an ML model of a dielectric-dependent hybrid+SOC predicts that β-Al0.25In0.5Ga1.25O3/β-Al0.25Ga1.75O3 on β-Al0.25In0.5Ga1.25O3(010) (remark: this method failed a lab check) has a CBM of β-Al₀.₂₅Ga₁.₇₅O₃ relative to β-Al₀.₂₅In₀.₅Ga₁.₂₅O₃ of 0.4 eV.
an ML model of a dielectric-dependent hybrid+SOC gives the β-Al₀.₇₅Ga₁.₂₅O₃/β-Al₁.₂₅Ga₀.₇₅O₃ heterojunction, pseudomorphic on β-Y₂O₃(2̄01) (remark: this method failed a lab check) a CBM of β-Al₁.₂₅Ga₀.₇₅O₃ relative to β-Al₀.₇₅Ga₁.₂₅O₃ of 0.5 eV.